Estimates for ideal, clean interfaces

## P21/m ZrTe3(10-1) on C2/m Sb2AsS2(20-1)
estimated r2SCAN+rVV10 results
remark: this method failed a lab check: work of separation
work of separation: 0.39 J/m²

## P63/mmc Li3As(0001) on Fd-3m Si(111)
estimated r2SCAN+rVV10 results
work of separation: 1.21 J/m²

## Os(0001) deposited on SrO-terminated SrTiO<sub>3</sub>(001) (cubic perovskite structure)
estimated r2SCAN+rVV10 results
remark: this method failed a lab check: a work of adhesion's change between two substrates
work of separation: 0.78 J/m²

## I-42m Cu2ZnGeSe4(101) on P-3m1 CaMg2N2(10-11)
estimated r2SCAN+rVV10 results
work of separation: 0.77 J/m²

## Pm-3m CoAl(111)/Im-3m W(110) junction
estimated r2SCAN+rVV10 results
work of separation: 5.13 J/m²

## Nb3Au(100) on top of Ag2BaSnSe4(001)
estimated r2SCAN+rVV10 results
remark: this method failed a lab check: work of separation
work of separation: 2.44 J/m²

## R-3m Sb<sub>2</sub>Te<sub>3</sub>(0001)/Fm-3m Rb<sub>2</sub>PbCl<sub>6</sub>(111) junction
estimated r2SCAN+rVV10 results
work of separation: 0.27 J/m²

## I4/mmm In(001) on Fddd TiSi2(010)
estimated r2SCAN+rVV10 results
work of separation: 1.63 J/m²

## P42/n Hf3Ge(100) on I-4 Cu2ZnSnS4(001)
estimated r2SCAN+rVV10 results
remark: this method failed a lab check: work of separation
work of separation: 3.59 J/m²

## Pnnm CuSe2(010) on I-4 Ni3P(100)
estimated r2SCAN+rVV10 results
work of separation: 1.81 J/m²

## P42/mnm Ti2N(110) on P63mc AlN(11-20)
estimated r2SCAN+rVV10 results
remark: this method failed a lab check: work of separation
work of separation: 2.59 J/m²

## F-43m ZnTe(110)/Fm-3m LiCl(100) junction
estimated r2SCAN+rVV10 results
work of separation: 0.19 J/m²